Machine-learning estimates, not calculations

P-6m2 ZrTe(10-10) on Pm-3m RuAl(100)
functional: surrogate r2SCAN+rVV10
work per unit area to separate the interface into two free surfaces: 2.7 J/m²

Pmc21 InGaN2(110) [wurtzite (10-10)] on Pmc21 AlInN2(010) [wurtzite (10-10)]
functional: surrogate r2SCAN+rVV10
work per unit area to separate the interface into two free surfaces: 3.7 J/m²

Li(100) [Im-3m]/InOF(011) [Fddd]
functional: surrogate r2SCAN+rVV10
remark: this method failed a lab check: work of separation
work per unit area to separate the interface into two free surfaces: 2.7 J/m²

Sr2Ru3O10(100) [C2/m]/Au(111) [Fm-3m]
functional: surrogate r2SCAN+rVV10
work per unit area to separate the interface into two free surfaces: 0.7 J/m²